# Values estimated by a neural network for materials that may not exist

InSc3P4 (P-43m), (210) facet; ML-r²SCAN; surface energy 0.93 J/m2
Y6MgAl5Pt4 (Cm), (20-1) facet; ML-r²SCAN; surface energy 1.24 J/m2
Pb7C2 (P-1), (1-11) surface; ML-r²SCAN; surface energy 0.27 J/m2
MnMo(BO3)2 (C2/c), (310) facet; ML-r²SCAN; surface energy 1.00 J/m2
K2CrAs3Se7 (P21), (021) facet; ML-r²SCAN+rVV10; surface energy 0.33 J/m2
Ti3Si2 (P4/mbm), (210) facet; ML-r²SCAN+rVV10; surface energy 2.52 J/m2
SnMoTi4 (F-43m), (110) facet; ML-r²SCAN; surface energy 1.83 J/m2
YZrWIr3 (P63mc), (21-30) facet; ML-r²SCAN; surface energy 2.36 J/m2
LaMoN3 (P31c), (11-20) facet; ML-r²SCAN; surface energy 1.11 J/m2
half-Heusler ZrNiSb, (100) facet; ML-r²SCAN; surface energy 1.26 J/m2
YAgThTe4 (P21/m), (20-1) facet; ML-r²SCAN; surface energy 0.29 J/m2
YB6 (Pm-3m), (331) surface; ML-r²SCAN; surface energy 1.78 J/m2
Tb3Ag3Ga4 (I-43d), (100) surface; ML-r²SCAN; surface energy 1.25 J/m2
NiWS2Cl2 (P3m1), (0001) facet; ML-r²SCAN+rVV10; surface energy 0.16 J/m2
Mn4Fe5 (P4/nmm), (102) surface; ML-r²SCAN; surface energy 2.14 J/m2
Rb2MgH3F (Immm), (211) facet; ML-r²SCAN; surface energy 0.32 J/m2
Fe2IrZn2 (I4/mmm), (107) facet; ML-r²SCAN; surface energy 1.83 J/m2
Ti2RhPt (P4322), (001) facet; ML-r²SCAN; surface energy 2.14 J/m2
ZrSnO4 (P321), (10-11) facet; ML-r²SCAN+U+rVV10; surface energy 1.61 J/m2
ZrNb2C2 (Immm), (011) facet; ML-r²SCAN; surface energy 2.55 J/m2
CaGa2Si2 (I4/mmm), (112) facet; ML-r²SCAN; surface energy 0.52 J/m2
Tm3Pd3Sn8 (Immm), (130) facet; ML-r²SCAN; surface energy 0.72 J/m2
Sc4AuCBi (Cmcm), (100) surface; ML-r²SCAN; surface energy 1.09 J/m2
PbZrSe3 (R-3), (0001) facet; ML-r²SCAN+rVV10; surface energy 0.24 J/m2